Calculated results with some random noise added

HfO2 (Pca21), C on O's site next to Si on Hf's site | approximate HSE06 | +2/+1 charge-state transition energy above the VBM: 2.58 eV